These calculated values have been blurred a little, so none is exact

When S on O's site next to Zr on Hf's site in baddeleyite-type HfO2 is calculated with approximate HSE06, the binding energy (positive if they attract) (S_O(+4) + Zr_Hf(0) → S_O–Zr_Hf(+4)) is -0.03 eV.
We ran approximate HSE06 on the Ca-on-Al substitution directly beside the N_O substitutional defect in α-Al2O3 (remark: Ca_Al–N_O(+5) may not be converged) and found that its binding energy of the +5 complex is 2.37 eV.